Estimates for ideal, clean interfaces

1. Co (0001) in contact with Pd2Si (10−11) (Fe2P structure): ML-estimated r2SCAN+rVV10 (remark: this method has passed no lab check, and failed one on pairs that react) separation work 2.98 J/m2
2. cubic Mo3Ge (100)/face-centered cubic Au (111): ML-estimated r2SCAN+rVV10 ideal work of separation (W_sep) 2.97 J/m2
3. CrB-type TaB (010)/γ-Ni (100): ML-estimated r2SCAN+rVV10 ideal work of separation (W_sep) 5.25 J/m2
4. cubic LaH2 (111)/cubic Mo3Ge (111): ML-estimated r2SCAN+rVV10 ideal work of separation (W_sep) 2.74 J/m2
5. Fm-3m NbN(100) on Fm-3m CaSe(100): ML-estimated r2SCAN+rVV10 (remark: this method failed a lab check: work of separation) ideal work of separation (W_sep) 0.68 J/m2
6. fcc Cu (110)/orthorhombic ThSe2 (101): ML-estimated r2SCAN+rVV10 (remark: this method failed a lab check: work of separation) ideal work of separation (W_sep) 1.52 J/m2
7. P-3m1 TiSe2(0001) on P63/mmc CuS(0001): ML-estimated r2SCAN+rVV10 ideal work of separation (W_sep) 0.73 J/m2
8. trigonal IrGe4 (10-11)/tetragonal CuAu (001): ML-estimated r2SCAN+rVV10 ideal work of separation (W_sep) 2.65 J/m2